Values estimated by a neural network for known or invented materials (not simulated directly):

Formula  Symmetry  Functional  Maximum sphere-projected spin moment [μB]
EuNiSi2  P-4m2  ML-r2SCAN meta-GGA  6.76